Machine-learned estimates follow: all values approximate what the named method would give, and none is a calculation or measurement. Some random noise has been added.

This section concerns a complex of N occupying one S site and one As atom in place of a host S atom at nearest-neighbour separation in bulk 2H-MoS2, whose pair binding energy (neutral charge states, negative if unbound) in ML-HSE06 is 0.9 eV.
For a dopant-vacancy complex of composition Bi2V in silicon with an interstitial Pt atom attached, ML-HSE06 gives the trapping energy (energy released when the neutral cluster binds one more neutral interstitial) as 2.5 eV.
The ML-r2SCAN data give the solute segregation energy (energy with the dopant at its preferred interface site less that with it in the semiconductor) for the ErBi (relaxed from COD 1539423)/Si(110) heterointerface hosting an interstitial Ti atom (remark: an idealized interface) as about -1.6 eV.
With exchange and correlation described by ML-HSE06, the association energy (energy released on pairing, with all species neutral) for the 1NN complex of the S_i defect with the Nb_Ge substitutional defect in germanium is about 1.8 eV.
Based on ML-r2SCAN, the segregation energy (minimum dopant energy over interface sites minus its energy within the semiconductor) for interstitial Cl located at the Si3Ge(001)/amorphous Al2O3 boundary (remark: an idealized interface; a learned potential made the glass) is estimated at -3.1 eV.
